Estimates, from a fitted model

For each compound: ML-estimated volume per atom [Å³ per atom]; ML-estimated bulk modulus [gigapascals]; ML-estimated enthalpy of formation ΔH_f [eV/at.]
scandium niobium tantalum oxide ScNb0.01Ta0.99O4 | 11.51 194 -3.51
TaAsSe | 19.01 122 -0.66
CsClF6 | 17.13 12.6 -1.28
SrLa2MgS5 | 23.6 64 -2.29
CsRb2YSi7O17 | 15.43 59 -3.11
Na2Ag4Hg2TeO8 | 14.97 72 -0.81
lanthanum lutetium selenide LaLuSe3 | 26.4 66 -2.15
Zr5Ga3 | 20.2 108 -0.59
Cr3AsCBrNF6 | 15.69 32.2 -1.82
H4Ba3C4Cl4O4 | 16.65 27.6 -1.63
BaCe0.02Pr0.98CuS3 [Pnma] | 24.0 55 -1.93
cobalt cadmium lead oxide CoCdPb3O6 | 14.65 102 -1.16
Cs4Co2NiF12 | 17.88 29.2 -2.63
La2SiRh2N | 19.19 126 -1.09
cerium silver sulfide CeAgS2 [P2_1/c] | 22.4 66 -1.60
Rb2NaBO3 | 16.06 42.7 -2.19